Rough figures, taken from calculations and perturbed at random.

For the electron barrier from the first layer into the second of the In$_{0.3125}$Al$_{0.6875}$As$_{0.25}$Sb$_{0.75}$/AlSb heterojunction on AlSb(001), approximate HSE06 + spin-orbit coupling yields about 0.52 eV.
Our approximate dielectric-dependent hybrid + spin-orbit coupling estimate of the electron barrier from the first layer into the second for the β-Al$_{0.75}$In$_{0.5}$Ga$_{0.75}$O$_3$/β-AlIn$_{0.25}$Ga$_{0.75}$O$_3$ heterojunction on β-AlIn$_{0.25}$Ga$_{0.75}$O$_3$($\bar{2}$01) is about 0.5 eV.
Method: approximate HSE06 + spin-orbit coupling; property: electron barrier from the first layer into the second; structure: the Al$_{0.5}$Ga$_{0.5}$Sb/In$_{0.125}$Ga$_{0.875}$Sb heterojunction on Al$_{0.5}$Ga$_{0.5}$Sb(001); value: -0.4 eV.
For the AlAs$_{0.5}$Sb$_{0.5}$/In$_{0.5625}$Al$_{0.4375}$As heterojunction on InP(001), the electron barrier from the first layer into the second expected from approximate HSE06 + spin-orbit coupling is -0.58 eV.
